amorphous HfP0.52O1.22 on a WS2 monolayer substrate by ML-r2SCAN with hybrid band edges (remark: a learned potential made the glass; this method failed a lab check) => electron barrier 1.31 eV
amorphous Si0.7Al0.3O1.59N0.18 on a 4H-SiC substrate by ML-r2SCAN with hybrid band edges (remark: a learned potential made the glass; this method failed a lab check) => electron barrier 2.25 eV
amorphous Ho0.5Si0.5O1.27N0.32 on monolayer MoS2 by ML-r2SCAN with hybrid band edges (remark: a learned potential made the glass; this method failed a lab check; 4f levels left out) => electron barrier 2.82 eV
amorphous BTbO3 on a Si substrate by ML-r2SCAN with hybrid band edges (remark: a learned potential made the glass; this method failed a lab check; 4f levels left out) => electron barrier 2.28 eV
amorphous Ga0.6Zr0.4O1.7 on a MoTe2 monolayer substrate by ML-r2SCAN with hybrid band edges (remark: a learned potential made the glass; this method failed a lab check) => electron barrier 0.70 eV
amorphous Lu0.9In0.1O1.5 on a GaN substrate by ML-r2SCAN with hybrid band edges (remark: a learned potential made the glass; this method failed a lab check) => electron barrier 0.61 eV
amorphous Si0.9Sr0.1O1.9 on a WS2 monolayer substrate by ML-r2SCAN with hybrid band edges (remark: a learned potential made the glass; this method failed a lab check) => electron barrier 2.55 eV
amorphous Si0.8Sc0.2O1.9 on monolayer MoS2 by ML-r2SCAN with hybrid band edges (remark: a learned potential made the glass; this method failed a lab check) => electron barrier 2.95 eV
amorphous Hf0.7Pr0.3O1.85 on a 4H-SiC substrate by ML-r2SCAN with hybrid band edges (remark: a learned potential made the glass; this method failed a lab check; 4f levels left out) => electron barrier 0.63 eV
amorphous YN0.39O0.91 on a GaAs substrate by ML-r2SCAN with hybrid band edges (remark: a learned potential made the glass; this method failed a lab check) => electron barrier 1.09 eV
amorphous InPO4 on a GaAs substrate by ML-r2SCAN with hybrid band edges (remark: a learned potential made the glass; this method failed a lab check) => electron barrier 0.86 eV
amorphous Be0.9Ga0.1O1.05 on Ge by ML-r2SCAN with hybrid band edges (remark: a learned potential made the glass; this method failed a lab check) => electron barrier 3.38 eV